Neural-network predictions for possibly hypothetical materials (not first-principles results).

Calculations on amorphous Al₀.₇₉Si₀.₂₁O₁.₃₈N₀.₁₅ with ML-r2SCAN meta-GGA (remark: a learned potential made the glass) yield a formation energy per atom (ΔEf) of -2.9 eV/atom.

With ML-r2SCAN+D3, we obtain for amorphous Se₄₀Te₃₀Ge₂₂Si₈ (remark: a learned potential made the glass) a formation energy per atom (ΔEf) of -0.1 eV/atom.

Calculations on amorphous La47Sc40Sb7Ti6 oxide with ML-r2SCAN meta-GGA (remark: a learned potential made the glass) yield a formation energy per atom (ΔEf) of -3.4 eV/atom.

With ML-r2SCAN meta-GGA, we obtain for amorphous TiO₂/Sc₂O₃/MgO-doped SiO₂ (8.6 mol% TiO₂, 7.5 mol% Sc₂O₃ and 3.2 mol% MgO) (remark: a learned potential made the glass) a formation energy per atom (ΔEf) of -3.0 eV/atom.

With ML-r2SCAN meta-GGA, we obtain for amorphous SiO₂-Sc₂O₃-La₂O₃ (25.7 mol% Sc₂O₃ and 21.3 mol% La₂O₃, balance SiO₂) (remark: a learned potential made the glass) a formation energy per atom (ΔEf) of -3.5 eV/atom.

Calculations on amorphous Si93Sc7 oxynitride with 13% N with ML-r2SCAN meta-GGA (remark: a learned potential made the glass) yield a formation energy per atom (ΔEf) of -2.7 eV/atom.

With ML-r2SCAN+D3, we obtain for amorphous S₇₄Ge₁₉Te₇ (remark: a learned potential made the glass) a formation energy per atom (ΔEf) of -0.1 eV/atom.

Calculations on amorphous La₀.₈₅Si₀.₁₅O₁.₂₉N₀.₁₉ with ML-r2SCAN meta-GGA (remark: a learned potential made the glass) yield a formation energy per atom (ΔEf) of -3.1 eV/atom.

With ML-r2SCAN meta-GGA, we obtain for amorphous Y₂O₃-SrO-La₂O₃ (32.7 mol% Y₂O₃ and 3.4 mol% La₂O₃, balance SrO) (remark: a learned potential made the glass) a formation energy per atom (ΔEf) of -3.1 eV/atom.

Calculations on amorphous S₄₀Sb₃₆Se₁₃Ga₁₁ with ML-r2SCAN+D3 (remark: a learned potential made the glass) yield a formation energy per atom (ΔEf) of -0.3 eV/atom.

With ML-r2SCAN meta-GGA, we obtain for amorphous Si49La29Ti22 oxynitride with 27% N (remark: a learned potential made the glass) a formation energy per atom (ΔEf) of -2.7 eV/atom.

Calculations on amorphous Si8Se53S39 with ML-r2SCAN+D3 (remark: a learned potential made the glass) yield a formation energy per atom (ΔEf) of 0.0 eV/atom.

Calculations on amorphous SrO/MgO-doped SiO₂ (19 mol% SrO and 5 mol% MgO) with ML-r2SCAN meta-GGA (remark: a learned potential made the glass) yield a formation energy per atom (ΔEf) of -3.0 eV/atom.

With ML-r2SCAN+D3, we obtain for amorphous Se₅₁As₃₁Ga₁₄Si₄ (remark: a learned potential made the glass) a formation energy per atom (ΔEf) of -0.2 eV/atom.

With ML-r2SCAN meta-GGA, we obtain for amorphous La42Si37Al21 oxide (remark: a learned potential made the glass) a formation energy per atom (ΔEf) of -3.4 eV/atom.

Calculations on amorphous SiO₂-Ta₂O₅-Al₂O₃ (14 mol% Ta₂O₅ and 13.4 mol% Al₂O₃, balance SiO₂) with ML-r2SCAN meta-GGA (remark: a learned potential made the glass) yield a formation energy per atom (ΔEf) of -2.9 eV/atom.

Calculations on amorphous Si56La44 oxynitride with 40% N with ML-r2SCAN meta-GGA (remark: a learned potential made the glass) yield a formation energy per atom (ΔEf) of -2.5 eV/atom.

Calculations on amorphous La₂O₃-doped SiO₂ (1.5 mol% La₂O₃) with ML-r2SCAN meta-GGA (remark: a learned potential made the glass) yield a formation energy per atom (ΔEf) of -2.9 eV/atom.

Calculations on amorphous SiO₂-Ta₂O₅-Sc₂O₃ (24.2 mol% Ta₂O₅ and 10.1 mol% Sc₂O₃, balance SiO₂) with ML-r2SCAN meta-GGA (remark: a learned potential made the glass) yield a formation energy per atom (ΔEf) of -3.0 eV/atom.

Calculations on amorphous S₅₉As₁₈Ga₁₆Si₇ with ML-r2SCAN+D3 (remark: a learned potential made the glass) yield a formation energy per atom (ΔEf) of -0.4 eV/atom.

With ML-r2SCAN meta-GGA, we obtain for amorphous SrO-SiO₂-Al₂O₃ (26.5 mol% SiO₂ and 5.8 mol% Al₂O₃, balance SrO) (remark: a learned potential made the glass) a formation energy per atom (ΔEf) of -3.2 eV/atom.

With ML-r2SCAN meta-GGA, we obtain for amorphous Si₀.₅₉Ti₀.₄₁O₁.₂₆N₀.₄₉ (remark: a learned potential made the glass) a formation energy per atom (ΔEf) of -2.4 eV/atom.

With ML-r2SCAN meta-GGA, we obtain for amorphous Al40Si39Mg21 oxide (remark: a learned potential made the glass) a formation energy per atom (ΔEf) of -3.0 eV/atom.

With ML-r2SCAN meta-GGA, we obtain for amorphous Al62Si28La10 oxide (remark: a learned potential made the glass) a formation energy per atom (ΔEf) of -3.1 eV/atom.

With ML-r2SCAN+D3, we obtain for amorphous Te₆₃Ge₂₀As₁₇ (remark: a learned potential made the glass) a formation energy per atom (ΔEf) of 0.1 eV/atom.

With ML-r2SCAN+D3, we obtain for amorphous As44Ga15S41 (remark: a learned potential made the glass) a formation energy per atom (ΔEf) of -0.2 eV/atom.

With ML-r2SCAN meta-GGA, we obtain for amorphous Y₂O₃-SiO₂-Al₂O₃-TiO₂ (38 mol% Y₂O₃, 8 mol% Al₂O₃ and 5.8 mol% TiO₂, balance SiO₂) (remark: a learned potential made the glass) a formation energy per atom (ΔEf) of -3.4 eV/atom.

Calculations on amorphous Sc₀.₃₈Si₀.₂₇Sr₀.₂₆Y₀.₀₉O₁.₀₄N₀.₃₁ with ML-r2SCAN meta-GGA (remark: a learned potential made the glass) yield a formation energy per atom (ΔEf) of -2.9 eV/atom.

Calculations on amorphous Si₀.₄₆Ti₀.₂₉Sr₀.₂₅O₁.₅N₀.₁₇ with ML-r2SCAN meta-GGA (remark: a learned potential made the glass) yield a formation energy per atom (ΔEf) of -2.9 eV/atom.

Calculations on amorphous Si63La37 oxide with ML-r2SCAN meta-GGA (remark: a learned potential made the glass) yield a formation energy per atom (ΔEf) of -3.2 eV/atom.

With ML-r2SCAN+D3, we obtain for amorphous Ga₃₄As₂₉Sb₁₃Ge₁₃Te₁₁ (remark: a learned potential made the glass) a formation energy per atom (ΔEf) of -0.2 eV/atom.

With ML-r2SCAN+D3, we obtain for amorphous Si17As20Ge11Te38S14 (remark: a learned potential made the glass) a formation energy per atom (ΔEf) of -0.1 eV/atom.